Sb(0001) on PtCoO2(01−12) | ML-r2SCAN+rVV10 (remark: this method failed a lab check) | work of separation 0.95 J/m²
orthorhombic In3La2Mn12Sn4Ti15 (Pmm2, #25), (111)-oriented surface | ML-r2SCAN | surface energy 1.53 J/m²